compound  symmetry  system  theory  remark  result
MnMoSeO6  P21212  at 300 K  ML-r2SCAN+U  -  isotopically pure κ$_{ph}$ 1.5 W/(m K)
rubidium gold selenide (Rb$_3$AuSe$_2$)  R$\bar{3}$c  at 300 K  ML-r2SCAN+rVV10  -  isotopically pure κ$_{ph}$ 0.9 W/(m K)
AlAs$_{0.75}$P$_{0.25}$/In$_{0.125}$Ga$_{0.875}$P heterojunction (substrate: In$_{0.125}$Ga$_{0.875}$P(001))  -  -  ML-HSE06+SOC  this method failed a lab check  conduction band offset of In$_{0.125}$Ga$_{0.875}$P with respect to AlAs$_{0.75}$P$_{0.25}$ 0.5 eV
GeO$_2$ (germanium dioxide)  P$\bar{3}$1m  neutral point defect Va$_{\mathrm{O}}$, O-rich  ML-DFT-r2SCAN  -  formation energy 4.7 eV